Output of a DFT surrogate (not first-principles results):

amorphous As57Sr43 oxynitride with 19% N; ML-r2SCAN (remark: a learned potential made the glass); formation energy: -2.15 eV/atom
a-Si$_{0.49}$La$_{0.39}$Mg$_{0.12}$O$_{1.23}$N$_{0.31}$; ML-r2SCAN (remark: a learned potential made the glass); formation energy: -2.88 eV/atom
a-(TeO$_{2}$)$_{0.773}$(Al$_{2}$O$_{3}$)$_{0.227}$; ML-r2SCAN (remark: a learned potential made the glass); formation energy: -2.01 eV/atom
a-(TeO$_{2}$)$_{0.608}$(TiO$_{2}$)$_{0.361}$(Sc$_{2}$O$_{3}$)$_{0.031}$; ML-r2SCAN (remark: a learned potential made the glass); formation energy: -1.99 eV/atom
a-Ge$_{41}$Se$_{59}$ (at.%); ML-r2SCAN+D3 (remark: a learned potential made the glass); formation energy: -0.17 eV/atom
a-SiO$_{2}$–Al$_{2}$O$_{3}$–SrO (90.5 mol% SiO$_{2}$, 5.3 mol% Al$_{2}$O$_{3}$, 4.2 mol% SrO); ML-r2SCAN (remark: a learned potential made the glass); formation energy: -2.95 eV/atom
a-Sr$_{0.38}$Si$_{0.35}$Ta$_{0.27}$O$_{0.99}$N$_{0.51}$; ML-r2SCAN (remark: a learned potential made the glass); formation energy: -2.42 eV/atom
a-(SiO$_{2}$)$_{0.726}$(Sc$_{2}$O$_{3}$)$_{0.197}$(Al$_{2}$O$_{3}$)$_{0.076}$; ML-r2SCAN (remark: a learned potential made the glass); formation energy: -3.15 eV/atom
amorphous Sb10Si18Te59Se13; ML-r2SCAN+D3 (remark: a learned potential made the glass); formation energy: -0.03 eV/atom
a-(SiO$_{2}$)$_{0.754}$(MgO)$_{0.199}$(Al$_{2}$O$_{3}$)$_{0.047}$; ML-r2SCAN (remark: a learned potential made the glass); formation energy: -2.92 eV/atom
a-(MgO)$_{0.577}$(La$_{2}$O$_{3}$)$_{0.154}$(Al$_{2}$O$_{3}$)$_{0.128}$(SiO$_{2}$)$_{0.141}$; ML-r2SCAN (remark: a learned potential made the glass); formation energy: -3.15 eV/atom
amorphous Ta47Si44Al9 oxynitride with 35% N; ML-r2SCAN (remark: a learned potential made the glass); formation energy: -2.18 eV/atom
a-Sb$_{37}$S$_{63}$ (at.%); ML-r2SCAN+D3 (remark: a learned potential made the glass); formation energy: -0.21 eV/atom
amorphous Sb28Si27Se24S21; ML-r2SCAN+D3 (remark: a learned potential made the glass); formation energy: -0.23 eV/atom
a-Si$_{8}$As$_{18}$Sb$_{15}$Te$_{59}$ (at.%); ML-r2SCAN+D3 (remark: a learned potential made the glass); formation energy: 0.05 eV/atom
a-As$_{25}$Sb$_{14}$Te$_{26}$Se$_{35}$ (at.%); ML-r2SCAN+D3 (remark: a learned potential made the glass); formation energy: -0.01 eV/atom
amorphous La44Al43Ta13 oxide; ML-r2SCAN (remark: a learned potential made the glass); formation energy: -3.39 eV/atom
a-Si$_{29}$Te$_{21}$S$_{50}$ (at.%); ML-r2SCAN+D3 (remark: a learned potential made the glass); formation energy: -0.43 eV/atom
a-(Ta$_{2}$O$_{5}$)$_{0.45}$(La$_{2}$O$_{3}$)$_{0.37}$(Y$_{2}$O$_{3}$)$_{0.18}$; ML-r2SCAN (remark: a learned potential made the glass); formation energy: -3.31 eV/atom
amorphous Si75Mg15Ti10 oxide; ML-r2SCAN (remark: a learned potential made the glass); formation energy: -2.93 eV/atom
a-Ge$_{30}$Te$_{22}$Se$_{48}$ (at.%); ML-r2SCAN+D3 (remark: a learned potential made the glass); formation energy: -0.09 eV/atom
a-Ga$_{12}$Ge$_{13}$S$_{75}$ (at.%); ML-r2SCAN+D3 (remark: a learned potential made the glass); formation energy: -0.24 eV/atom
a-Si$_{0.77}$Ti$_{0.23}$O$_{1.74}$N$_{0.17}$; ML-r2SCAN (remark: a learned potential made the glass); formation energy: -2.74 eV/atom
a-(Al$_{2}$O$_{3}$)$_{0.459}$(La$_{2}$O$_{3}$)$_{0.376}$(SrO)$_{0.165}$; ML-r2SCAN (remark: a learned potential made the glass); formation energy: -3.37 eV/atom